Task: estimate the ML-r2SCAN result for Sr4Ca3Ag2 (space group C2/m).
Answer: R at λ = 633 nm 74 %

Task: estimate the ML-r2SCAN result for NbCrW intermetallic (space group P-62m).
Answer: resistivity–mean free path product along the best axis 11 ×10⁻¹⁶ Ω m²

Q: What does ML-r2SCAN give for the barium silver gallium selenide BaAg3GaSe4 (space group P1)?
A: The predicted smallest direct gap is 0.9 eV.

Q: What does ML-r2SCAN give for TiNi2 intermetallic (space group P63/mmc)?
A: The ħω_p,min is 2.3 eV.